Machine-learning estimates, not calculations

* InGaZnO4 (P2/m), first-neighbour pair formed by one S atom in place of a host O atom and Li at an interstitial site, an ordered alloy: ML-HSE06 binding energy with pair and constituents neutral 0.12 eV